Estimates, from a fitted model

ML-estimated Poisson coefficient:
I$_9$P$_7$Si$_4$Sm$_8$: 0.25
Ba$_3$SbTe: 0.26
Cu$_2$Ho$_6$O$_{19}$STa$_2$: 0.30
ordered Ti$_{0.5}$Hf$_{0.5}$Nb$_2$N$_2$: 0.26